C8H8Br4N4Hg in Cmcm
functional: ML-r2SCAN+rVV10
m_h: 2.44 m_e

Cs3Ag2PbBr9 in P-3m1, #164
functional: ML-r2SCAN+rVV10
estimated bandgap energy: 0.00 eV

ZrTa5C5 in Cm, #8, neutral carbon vacancy (VC), C-rich conditions
functional: ML-r2SCAN meta-GGA
ΔE_f: 1.32 eV

Cu3Ru/amorphous Al2O3
functional: ML-r2SCAN meta-GGA
remark: a learned potential made the glass; this method failed a lab check
EWF: 4.15 eV